compound	symmetry	method	unscreened plasma frequency [eV]
Au5Pt10ZnMg2Sr6	P4mm, #99	ML-r2SCAN meta-GGA	3.56